ML-r2SCAN meta-GGA predicts that Si₀.₅₄La₀.₃₈Sc₀.₀₈O₁.₅₄N₀.₁₅ glass (remark: a learned potential made the glass) has an estimated energy gap including band tails of 3.86 eV.
ML-HSE06 with spin–orbit coupling predicts that GaSb/Al₀.₅Ga₀.₅As₀.₅₆₂₅Sb₀.₄₃₇₅, coherently strained to (001)-oriented InP (remark: this method failed a lab check) has an electron barrier from GaSb into Al₀.₅Ga₀.₅As₀.₅₆₂₅Sb₀.₄₃₇₅ of 0.02 eV.
ML-r2SCAN meta-GGA gives Np3Ni2Sn4 [C2/m] an estimated band gap Eg of 0.00 eV.
ML-DFT-LDA predicts that a (10-10)-oriented surface of ReB₂ (rhenium diboride) [P6/mmm, hexagonal] has an electron work function of 5.07 eV.